Estimated by a model fitted to DFT

crystal; symmetry; case; theory; remark; E(0/-) - E_VBM [eV]
o-HfO2; Pca21; Ti_Hf-Li_i; ML-estimated HSE06; shallow levels aren't counted; 4.89